ScMgTiPd in P4/mmm by ML-r2SCAN (remark: probably metallic, and in good metals electrons carry most of the heat) => minimum lattice thermal conductivity 0.87 W/m·K